Estimates, from a fitted model

# ML-estimated energy gap [eV]; ML-estimated bulk modulus B [GPa]
SrMnS2 (R-3m) = 2.51, 56
Ba3SnSb1.27Si0.73S8 = 2.19, 33.5
Sr2SiW2Se7S = 1.51, 40.3
CaSc2Se0.2S3.8 (Pnma) = 2.43, 78
KB3P2Se10 = 2.52, 17.9
Er1.25Ce0.75BaNiO5 = 2.12, 126
H0.03B0.97 = 1.77, 191
Zn2Ge0.95Si0.05O4 = 4.80, 119
HfCl4O12 = 6.24, 22.4
Pr2Tm6Al3P3S24 = 2.75, 56
CrSm2Cl2O11 = 3.22, 47.5
Ga5C13S2F2 = 2.69, 34.2
Ag3P0.95I0.05S4 = 2.40, 44.9
Ca3Si2O5F4 = 8.00, 89
Cd0.4V0.0009Se1.5991 = 1.55, 33.0
KSbSeO4F2 = 4.15, 25.9